# Neural-network predictions for known or invented materials (not calculations)

Task: estimate the ML-r²SCAN result for tau-Co20Ti3B6.
Answer: plasmonic quality −ε1/ε2 at 633 nm 0.04

Task: estimate the ML-r²SCAN result for Rh3ScLa2 in No. 65.
Answer: plasmonic quality −ε1/ε2 at 633 nm 0.08

Q: What does ML-r²SCAN give for ZnAu4Ca in No. 63?
A: The plasmonic quality −ε1/ε2 at 633 nm is 1.38.

Q: What does ML-r²SCAN give for YZrGa in P63/mmc?
A: The plasmonic quality −ε1/ε2 at 633 nm is 0.04.

Task: estimate the ML-r²SCAN result for Pd2V2N in No. 166.
Answer: plasmonic quality −ε1/ε2 at 633 nm 0.19

Q: What does ML-r²SCAN give for Zn11PdSr in No. 12?
A: The plasmonic quality −ε1/ε2 at 633 nm is 0.77.

Q: What does ML-r²SCAN give for Zr3YGa2 in P4/mmm?
A: The plasmonic quality −ε1/ε2 at 633 nm is 0.11.

Q: What does ML-r²SCAN give for Ta3WMn8 in P3m1?
A: The plasmonic quality −ε1/ε2 at 633 nm is 0.00.

Task: estimate the ML-r²SCAN result for Pd6Mg2As in No. 189.
Answer: plasmonic quality −ε1/ε2 at 633 nm 0.28

Q: What does ML-r²SCAN give for In2Ru3La12 in No. 139?
A: The plasmonic quality −ε1/ε2 at 633 nm is 0.20.

Task: estimate the ML-r²SCAN result for Sc3HfZn8 in P3m1.
Answer: plasmonic quality −ε1/ε2 at 633 nm 0.41

Q: What does ML-r²SCAN give for W3Zr2Si in No. 212?
A: The plasmonic quality −ε1/ε2 at 633 nm is 0.04.

Task: estimate the ML-r²SCAN result for Ta5C4N in No. 87.
Answer: plasmonic quality −ε1/ε2 at 633 nm 1.29

Q: What does ML-r²SCAN give for Ca13LaCu4Te2 in C2/m?
A: The plasmonic quality −ε1/ε2 at 633 nm is 0.71.

Q: What does ML-r²SCAN give for Ge4PdAg2In in R-3m?
A: The plasmonic quality −ε1/ε2 at 633 nm is 0.65.

Q: What does ML-r²SCAN give for Ni11Ga12InTi in No. 148?
A: The plasmonic quality −ε1/ε2 at 633 nm is 0.07.

Task: estimate the ML-r²SCAN result for Hf6ZrZnRh6 in P4/mmm.
Answer: plasmonic quality −ε1/ε2 at 633 nm 0.25

Task: estimate the ML-r²SCAN result for Pb6Pd24SeS2 in No. 38.
Answer: plasmonic quality −ε1/ε2 at 633 nm 0.18

Task: estimate the ML-r²SCAN result for Au2Si3Bi in No. 51.
Answer: plasmonic quality −ε1/ε2 at 633 nm 0.03

Task: estimate the ML-r²SCAN result for Co4V9Nb6Sb3As7 in No. 44.
Answer: plasmonic quality −ε1/ε2 at 633 nm 0.00

Q: What does ML-r²SCAN give for Pd6Ni11Cu6Al6 in No. 156?
A: The plasmonic quality −ε1/ε2 at 633 nm is 0.48.

Q: What does ML-r²SCAN give for Sc10Si2Sn5Ge3 in No. 194?
A: The plasmonic quality −ε1/ε2 at 633 nm is 0.01.

Q: What does ML-r²SCAN give for CoCaN in No. 131?
A: The plasmonic quality −ε1/ε2 at 633 nm is 0.03.

Task: estimate the ML-r²SCAN result for Zn33TiBa21Ge14 in No. 150.
Answer: plasmonic quality −ε1/ε2 at 633 nm 0.02